Estimates for ideal, clean interfaces

film of AlAs(100) on Ag2ZnSnS4(001) by ML-r2SCAN+rVV10 -> work of separation 1.87 J/m²
Fm-3m LaMg3(111) on P-3m1 SrMg2Sb2(0001) by ML-r2SCAN+rVV10 (remark: this method failed a lab check: work of separation) -> work of separation 1.24 J/m²
film of NaBiO3(0001) on ZnPtF6(01-12) by ML-r2SCAN+rVV10 -> work of separation 0.41 J/m²
film of Co2B(101) on OsSb2(010) by ML-r2SCAN+rVV10 (remark: this method failed a lab check: work of separation) -> work of separation 2.3 J/m²